| Crystal | Space group | System | Functional | Remark | Result |
|---|---|---|---|---|---|
| Cu2HfO4 | P2/m | - | ML-HSEsol | - | energy of formation -1.91 eV/atom |
| YGa$_{6}$/AlN(000-1) interface | - | - | ML-r2SCAN | - | interface energy 1.53 J/m² |
| R-3m NaTmS2(0001) on R-3m B(11-20) | - | - | ML-r2SCAN+rVV10 with HSE06 band edges | 4f levels left out | valence offset (film less substrate) -2.20 eV |
| monoclinic Sr$_{2}$PtSi$_{2}$ (10-1) | C2/m | - | ML-r2SCAN | - | work function 2.66 eV |
| monoclinic CuIn$_{2}$S$_{2}$F$_{4}$ | C2/m | - | ML-r2SCAN+rVV10 | - | energy of formation -1.75 eV/atom |
| C2/c Bi$_{2}$Se$_{3}$O$_{10}$(100)/Pbca HfO$_{2}$(010) stack | - | - | ML-r2SCAN+rVV10 with HSE06 band edges | - | valence offset (film less substrate) 0.12 eV |
| Eu2O2(GeO3) | Cmcm | - | ML-r2SCAN | - | hole mass 4.8 m_e |
| TlCuPTeSe2 | P21/c | Pb on Tl's site | an ML model of the study of a defect (r2SCAN+rVV10, against HSE06's band edges) | further charges may be stable | defect's formation energy in mid-gap, under the growth that favours it 0.68 eV |